# Properties predicted by machine learning for known or invented materials (not simulated directly)

ML-r²SCAN run on amorphous scandium silicon aluminum oxide (Si/(Sc+Si+Al) = 0.36, Al/(Sc+Si+Al) = 0.23) (remark: a learned potential made the glass) finished: formation energy = -3.26 eV/atom
ML-r²SCAN run on Ga3PSe3 in P6_3/mcm, #193, absolute temperature 300 K finished: isotopically pure lattice thermal conductivity = 7.8 W/(m K)
ML-r²SCAN run on La6Rh2AuN in R3 finished: plasma frequency = 1.65 eV
ML-r²SCAN run on Ag2Hg2SiTeS4 in P2_1, #4 (remark: without LO-TO splitting) finished: highest zone-center phonon frequency = 514 cm-1
ML-r²SCAN run on Zr3Cu5 in Fmm2, #42 finished: phonon-limited resistivity at 300 K = 55 μΩ cm
ML-HSE run on amorphous Sc54Si31Pr15 oxynitride with 25% N (remark: a learned potential made the glass) finished: predicted gap with tail states = 4.14 eV
ML-r²SCAN run on amorphous zirconium lanthanum yttrium niobium oxide (La/(Zr+La+Y+Nb) = 0.34, Y/(Zr+La+Y+Nb) = 0.11, Nb/(Zr+La+Y+Nb) = 0.11) (remark: a learned potential made the glass) finished: static dielectric constant = 23.8
ML-r²SCAN+rVV10 run on Y6Bi2AsTe3 in C2/m finished: plasma frequency = 3.30 eV
ML-r²SCAN run on BaCa5Ag2 in Immm finished: bulk modulus = 20.4 GPa
ML-r²SCAN+rVV10 with HSE06 band edges run on Rh(001) on litharge-type SnO(001) finished: electron barrier = 0.06 eV
ML-r²SCAN+rVV10 run on CdAlAsS in R3m, #160 finished: hole mass = 0.55 m_e
ML-r²SCAN run on Sr3Ca2Mg2Rh8 in R3, #146 finished: bulk modulus = 88 GPa
ML-HSE06+D3 run on ZnScCrS4 in R3m (remark: without LO-TO splitting) finished: highest zone-center phonon frequency = 398 cm-1
ML-r²SCAN run on Ti5RhGa2 in I4/mmm, #139 finished: plasma frequency = 2.56 eV
ML-r²SCAN+rVV10 run on a-HfMgON (33.5 at.% Hf, 7.4 at.% Mg, 28.4 at.% O and 30.7 at.% N) (remark: a learned potential made the glass) finished: formation energy = -2.56 eV/atom
ML-r²SCAN+rVV10 run on K2Ag2SiS4 in C222, #21 finished: hole mass = 0.83 m_e
ML-r²SCAN+rVV10 run on CsICl2(0001) (R-3m) covered by TiPtSn(110) (F-43m), lattice match 4 (remark: this method failed a lab check) finished: work of separation = 1.51 J/m²
ML-HSE run on Sr5Ca3EuTi4O16 in R-3m, #166 finished: predicted band gap = 0.58 eV
ML-r²SCAN run on LiLaTe2 in P2_1/c, #14, absolute temperature 300 K finished: isotopically pure lattice thermal conductivity = 1.37 W/(m K)
ML-HSE run on ZrO2 in P2_1/c, #14, substitutional N impurity at the O site (NO) (remark: further charges may be stable) finished: transition level above valence band (0/-1) = 2.02 eV
ML-r²SCAN run on MgRh contact to α-Ga2O3(0001) finished: interface energy = -0.47 J/m²
ML-r²SCAN+rVV10 run on Ga(010) on ilmenite-type MgTiO3(10−14) (remark: this method failed a lab check) finished: work of separation = 0.74 J/m²
ML-HSE run on Ca6SiO8 in Cmcm, #63 finished: predicted band gap = 4.71 eV
ML-DD-RSH-CAM run on BaZn(BO3)F in P-6, #174, substitutional Be impurity at the B site (BeB) (remark: further charges may be stable) finished: transition level above valence band (+1/0) = 1.89 eV
ML-r²SCAN+rVV10 with HSE06 band edges run on MgS(100) (Fm-3m)/CuInS2(110) (I-42d) interface finished: valence offset (film less substrate) = -1.29 eV
ML-r²SCAN+rVV10 run on NbPdBe7 in R-3m finished: formation energy = -0.30 eV/atom
ML-HSE run on K2La2O(BO3)2(010) in P2_1/c, #14, from the bulk band edges finished: ionization energy = 5.49 eV
ML-r²SCAN+rVV10 with HSE06 band edges run on TaIr3(111) (Pm-3m)/SnSe(100) (Pnma) interface (remark: this method failed a lab check) finished: electron barrier = 0.15 eV
ML-DD-r²SCANH run on RbF in P6_3/mmc, #194 finished: predicted band gap = 10.88 eV
ML-r²SCAN with HSE06 band edges run on OsO2 contact to ZnO(10-10) (remark: this method failed a lab check) finished: electron barrier = 0.73 eV
ML-r²SCAN+rVV10 with HSE06 band edges run on KPrO2(10-14) (R-3m)/CdP2(100) (Pna2_1) interface (remark: 4f levels left out) finished: valence offset (film less substrate) = -1.62 eV
ML-r²SCAN run on SrSnTeO6 in I4/mcm, #140 finished: mean electron effective mass = 0.43 m_e